Estimated by a model fitted to DFT

At the ML-estimated HSE06 level, the Na–vacancy pair moving on the B sublattice in zinc-blende BN in F-43m (net charge -5) shows a migration barrier of 3.51 eV.
According to ML-HSE06, Mg on Si's site next to interstitial F in 4H-SiC in P63mc has an E_bind (positive = bound) for Fermi energy at the conduction band edge of -0.52 eV.
According to surrogate HSE06, the Na_{i}–v_{N} pair in 2H-AlN (remark: shallow levels aren't counted) has a (2-/-) defect level above the top of the valence band of 5.52 eV.
According to ML-HSE06, the v_{Si}–Al_{Si} pair in diamond cubic Si has an E_bind (positive = bound) for Al_{Si}^{-} + v_{Si}^{0} ⇌ (Al_{Si}–v_{Si})^{-} of 1.2 eV.
At the surrogate HSE06 level, Cu on Hf's site next to Sr on Hf's site in monoclinic HfO2 in P21/c shows an E_bind (positive = bound) for Cu_{Hf}^{2-} + Sr_{Hf}^{2-} ⇌ (Cu_{Hf}–Sr_{Hf})^{4-} of -0.18 eV.
At the ML-estimated HSE06 level, the Cl_{i}–Fe_{Al} pair in sapphire (Al2O3) (remark: shallow levels aren't counted) shows a (-/0) defect level above the top of the valence band of 4.24 eV.
At the surrogate HSE06 level, Ga on Mo's site next to Mg on Mo's site in 2H-MoS2 in P63/mmc shows an E_bind (positive = bound) for Fermi energy at mid-gap of 0.19 eV.
According to ML-r2SCAN, the Mo–vacancy pair moving on the In sublattice in zinc-blende InP in F-43m (net charge 0) has a migration barrier of 2.01 eV.
According to estimated HSE06, the O_{i}–Sr_{C} pair in diamond (C) (remark: shallow levels aren't counted) has a (2-/-) defect level above the top of the valence band of 4 eV.
According to surrogate HSE06, the Y_{Zr}–Sn_{Zr} pair in monoclinic ZrO2 in P2_1/c (remark: shallow levels aren't counted) has a (-/0) defect level below the bottom of the conduction band of 4.55 eV.
According to ML-predicted HSE06, interstitial Fe next to interstitial H in zinc-blende ZnS in F-43m has an E_bind (positive = bound) for Fe_{i}^{0} + H_{i}^{+} ⇌ (Fe_{i}–H_{i})^{+} of 0.87 eV.
At the ML-predicted HSE06 level, S on O's site next to Sn on Ge's site in α-quartz GeO2 in P3121 (remark: shallow levels aren't counted) shows a (0/+) defect level above the top of the valence band of 1.56 eV.